Estimates for ideal, clean interfaces

formula, theory, remark, work of separation [J/m²]
MAX-phase Zr2InN (0001)/rhombohedral RbYS2 (10-14) interface, ML-predicted r²SCAN+rVV10, this method failed a lab check: work of separation, 1.22
Pm-3m Sc3InN(100) on Pmmn Ag3Sn(001), ML-predicted r²SCAN+rVV10, -, 2.08
Tl (0001)/Li3PO4 (110), ML-predicted r²SCAN+rVV10, this method failed a lab check: a work of adhesion's change between two substrates, 0.34
tetragonal ZrH2 (101)/hexagonal WC (10-11) interface, ML-predicted r²SCAN+rVV10, -, 3.31
cubic MgAu (111)/hexagonal Hf5Ge3 (10-11) interface, ML-predicted r²SCAN+rVV10, -, 2.8
tetragonal SnF4 (001)/hexagonal CuScO2 (11-22) interface, ML-predicted r²SCAN+rVV10, -, 1.25
trigonal SrMg2As2 (0001)/cubic SnTe (100) interface, ML-predicted r²SCAN+rVV10, -, 0.57
cubic SrPd2 (100)/L21 Co2MnAl (110) interface, ML-predicted r²SCAN+rVV10, -, 2.77
rhombohedral CaPdF6 (01-12)/cubic Rb2Se (111) interface, ML-predicted r²SCAN+rVV10, -, 0.94
P63/mmc PtSb(10-10) on P63/mmc SrCuAs(10-12), ML-predicted r²SCAN+rVV10, this method failed a lab check: work of separation, 1.24
P4/mbm Hf3Ge2(100) on P-31m Ta2N(10-10), ML-predicted r²SCAN+rVV10, -, 4.63
AgMg (110)/Al2SiO5 (001), ML-predicted r²SCAN+rVV10, this method failed a lab check: a work of adhesion's change between two substrates, 1.08
hexagonal C (0001)/zinc-blende ZnTe (111)B interface, ML-predicted r²SCAN+rVV10, this method failed a lab check: work of separation, 0.2
cubic AlAs (110)/cation-ordered rock-salt Li3NbO4 (110) interface, ML-predicted r²SCAN+rVV10, -, 0.84
tetragonal SrGa4 (101)/rhombohedral SnSb2Te4 (0001) interface, ML-predicted r²SCAN+rVV10, this method failed a lab check: work of separation, 0.81
tetragonal V5Si3 (100)/cubic BAs (100) interface, ML-predicted r²SCAN+rVV10, this method failed a lab check: work of separation, 3.73
orthorhombic Cu3Sn (021)/hexagonal NbB2 (10-11) interface, ML-predicted r²SCAN+rVV10, -, 2.29
rhombohedral RbTbS2 (10-14)/cubic AlAs (110) interface, ML-predicted r²SCAN+rVV10, -, 0.64
fcc Al (111)/orthorhombic SrZnO2 (001) interface, ML-predicted r²SCAN+rVV10, this method failed a lab check: work of separation, 1.51
hexagonal YB2 (10-11)/hexagonal NbSi2 (10-10) interface, ML-predicted r²SCAN+rVV10, -, 3.37
cubic Pd13Te3 (100)/rock-salt NdSb (100) interface, ML-predicted r²SCAN+rVV10, -, 2.25
Pm-3m SmRh(100) on Pnma PdGe(111), ML-predicted r²SCAN+rVV10, -, 3.56
orthorhombic Ca2Si (001)/orthorhombic BaTiO3 (100) interface, ML-predicted r²SCAN+rVV10, -, 2.12
cubic CoSi2 (110)/cubic PrN (100) interface, ML-predicted r²SCAN+rVV10, this method failed a lab check: work of separation, 1.72
trigonal Ag2F (01-11)/monoclinic NbAs2 (001) interface, ML-predicted r²SCAN+rVV10, -, 2.37
trigonal CaMg2Bi2 (0001)/cubic AlAs (111)A interface, ML-predicted r²SCAN+rVV10, -, 1.05
Fm-3m Au(110) on P6/mmm YB2(11-20), ML-predicted r²SCAN+rVV10, -, 3.06
tetragonal CdSnAs2 (110)/rock-salt NaH (100) interface, ML-predicted r²SCAN+rVV10, -, 0.33
tetragonal Fe2B (001)/monoclinic NbSe3 (001) interface, ML-predicted r²SCAN+rVV10, -, 2.18
cubic AcH2 (110)/cubic YSe (100) interface, ML-predicted r²SCAN+rVV10, -, 1.18
Ga (010)/YB-terminated YB2 (11−21), ML-predicted r²SCAN+rVV10, "this method has passed no lab check, and failed one on pairs that react", 1.99
P63/mmc Cr2AlC(0001) on P4/mmm TaRu(101), ML-predicted r²SCAN+rVV10, -, 5.26